Machine-learning estimates, not calculations

PtSb(10-10) [P63/mmc]/TiAl3(001) [I4/mmm] was studied in ML-estimated r2SCAN+rVV10, where its work of separation equals 2.25 J/m².
Within ML-estimated r2SCAN+rVV10, ThP(100) [Fm-3m]/LiCl(100) [Fm-3m] (remark: this method failed a lab check: work of separation) is found to have a work of separation of 0.46 J/m².